Surrogate-model predictions for materials that may not exist

In0.5Al0.5As0.8125Sb0.1875/InP1−xSbx (x = 0.5625) (substrate: GaSb(001)) by ML-HSE06 + spin-orbit coupling (remark: this method failed a lab check) => conduction-band edge of InP0.4375Sb0.5625 above that of In0.5Al0.5As0.8125Sb0.1875 -0.13 eV
InAs/MgS0.25Se0.75 on Al0.375Ga0.625Sb(001) by ML-HSE06 + spin-orbit coupling (remark: this method failed a lab check) => conduction-band edge of MgS0.25Se0.75 above that of InAs 1.36 eV
In0.25Al0.6875Ga0.0625As/InxGa1−xP (x = 0.875) (substrate: InP(001)) by ML-HSE06 + spin-orbit coupling (remark: this method failed a lab check) => conduction-band edge of In0.875Ga0.125P above that of In0.25Al0.6875Ga0.0625As -0.47 eV
AlxGa1−xSb (x = 0.25)/In0.125Al0.875As0.25Sb0.75 (substrate: InAs0.125P0.875(001)) by ML-HSE06 + spin-orbit coupling (remark: this method failed a lab check) => conduction-band edge of In0.125Al0.875As0.25Sb0.75 above that of Al0.25Ga0.75Sb -0.06 eV
ZnxMg1−xS (x = 0.5)/MgS1−xSex (x = 0.875) (substrate: InP(001)) by ML-HSE06 + spin-orbit coupling (remark: this method failed a lab check) => conduction-band edge of MgS0.125Se0.875 above that of Zn0.5Mg0.5S 0.17 eV
In0.125Al0.6875Ga0.1875P/GaAs on In0.25Ga0.75P(001) by ML-HSE06 + spin-orbit coupling (remark: this method failed a lab check) => conduction-band edge of GaAs above that of In0.125Al0.6875Ga0.1875P 0.22 eV
InAs0.0625Sb0.9375/In0.4375Al0.125Ga0.4375As on InP0.125Sb0.875(110) by ML-HSE06 + spin-orbit coupling (remark: this method failed a lab check) => conduction-band edge of In0.4375Al0.125Ga0.4375As above that of InAs0.0625Sb0.9375 -0.82 eV
GaAs/MgS1−xSex (x = 0.1875) (substrate: GaAs(001)) by ML-HSE06 + spin-orbit coupling (remark: this method failed a lab check) => conduction-band edge of MgS0.8125Se0.1875 above that of GaAs 0.48 eV
ZnO/InxAl1−xN (x = 0.125) (substrate: In0.375Al0.625N(0001)) by ML-HSE06 + spin-orbit coupling (remark: this method failed a lab check) => conduction-band edge of In0.125Al0.875N above that of ZnO 0.97 eV
InAs/In0.25Al0.25Ga0.5As (substrate: Al0.375Ga0.625P(001)) by ML-HSE06 + spin-orbit coupling (remark: this method failed a lab check) => conduction-band edge of In0.25Al0.25Ga0.5As above that of InAs 0.74 eV
Ge/HgxZn1−xS (x = 0.375) (substrate: Ge(110)) by ML-HSE06 + spin-orbit coupling (remark: this method failed a lab check) => conduction-band edge of Hg0.375Zn0.625S above that of Ge -0.50 eV
InAs/In0.8125Al0.1875P on InAs0.875P0.125(001) by ML-HSE06 + spin-orbit coupling (remark: this method failed a lab check) => conduction-band edge of In0.8125Al0.1875P above that of InAs 0.68 eV